crystal, symmetry, system, theory, result
TmTaOs2, P4/mmm, (221) surface, ML-DFT-r2SCAN, ΔE_NH3* (r2SCAN) -1.2 eV
ZrTa5C6, C2/m, (131) surface, ML-RPBE, CO adsorption energy (RPBE) -0.6 eV
WC (tungsten carbide), P-6m2, (10-10) surface, ML-DFT-r2SCAN, E_ads(O) from r2SCAN -1.7 eV
ThRe3O3, Cmme, (111) surface, ML-RPBE, CO adsorption energy (RPBE) -1.9 eV
Ga2SnTe, I-42d, (101) surface, an ML model of the study of adsorption in HSE06+D4 (starting from r2SCAN+rVV10's structures), HSE06+D4 adsorption energy of sulfur -0.7 eV
Y3BeCo14B6, P42/m, (114) surface, ML-DFT-r2SCAN, E_ads(H) from r2SCAN -1.0 eV
PtZn, P4/mmm, (101) surface, ML-RPBE, CH3 adsorption energy (RPBE) 1.1 eV
SrTi8LiGa26AlO5, I4mm, (001) surface, ML-RPBE, RPBE adsorption energy of H -0.1 eV
W4GaC3, P6_3/mmc, (10-10) surface, ML-DFT-r2SCAN, E_ads(O) from r2SCAN -1.3 eV
TaNbPdPt, P4mm, (100) surface, an ML model of the study of adsorption in HSE06 (starting from r2SCAN's structures), adsorption energy E_ads of H at the HSE06 level -0.9 eV
Rh2Te, Pnma, (011) surface, ML-RPBE, RPBE adsorption energy of C 2.4 eV
YPd4Ag, P6_3mc, (10-10) surface, ML-RPBE, RPBE adsorption energy of N 0.6 eV
MnAlVSe, R3m, (0001) surface, ML-RPBE, RPBE adsorption energy of O -0.6 eV
Hf2Mn3Si4, P2_1/c, (100) surface, ML-RPBE, RPBE adsorption energy of O -1.5 eV
Hf2TaGe2, P4/mbm, (201) surface, an ML model of the study of adsorption in HSE06+D4 (starting from r2SCAN's structures), HSE06+D4 adsorption energy of oxygen -3.1 eV
Li3Ca2N2, R-3m, (10-11) surface, ML-RPBE, COOH adsorption energy (RPBE) -1.8 eV
Zr3SnS, Pnma, (010) surface, ML-RPBE, RPBE adsorption energy of N -2.1 eV
PdO (palladium oxide), Fm-3m, (100) surface, an ML model of the study of adsorption in HSE06 (starting from r2SCAN's structures), OH adsorption energy (HSE06) 1.1 eV
NdOs2B2, Fddd, (111) surface, ML-RPBE, COOH adsorption energy (RPBE) -1.9 eV
Au2PtGe6, Immm, (001) surface, ML-RPBE, OH adsorption energy (RPBE) 0.1 eV
Ta2BC, Cmcm, (010) surface, an ML model of the study of adsorption in HSE06+D4 (starting from r2SCAN's structures), HSE06-D4 adsorption energy of CO -2.3 eV
Y3Zn4Sn7, Immm, (123) surface, an ML model of the study of adsorption in HSE06+D4 (starting from r2SCAN's structures), HSE06-D4 adsorption energy of CO -0.9 eV
Cu2TiGa, Fm-3m, (110) surface, ML-RPBE, OH adsorption energy (RPBE) -1.3 eV
TiAlSi, Fdd2, (010) surface, ML-RPBE, RPBE adsorption energy of O -1.6 eV
Ru3Ba7, C2/m, (001) surface, an ML model of the study of adsorption in HSE06+D4 (starting from r2SCAN's structures), HSE06+D4 adsorption energy of hydrogen -0.8 eV
Y3InN, Pm-3m, (100) surface, an ML model of the study of adsorption in HSE06+D4 (starting from r2SCAN's structures), HSE06-D4 adsorption energy of OH -2.8 eV
GeIr2S6, Cmmm, (130) surface, ML-DFT-r2SCAN, E_ads(Cl) from r2SCAN -0.4 eV
Ca3Pd4Sn7, Immm, (010) surface, an ML model of the study of adsorption in HSE06+D4 (starting from r2SCAN's structures), HSE06+D4 adsorption energy of oxygen -0.6 eV
Sc3AsP2, Pnma, (210) surface, ML-DFT-r2SCAN, E_ads(N) from r2SCAN 0.4 eV
Ra3MnO5, I4/mcm, (312) surface, ML-DFT-r2SCAN, E_ads(H) from r2SCAN -1.2 eV
Ti3N2, R-3c, (11-23) surface, an ML model of the study of adsorption in HSE06+D4 (starting from r2SCAN's structures), HSE06+D4 adsorption energy of oxygen -3.2 eV
Ni7RhSi8, P-1, (-111) surface, ML-RPBE, RPBE adsorption energy of O -1.0 eV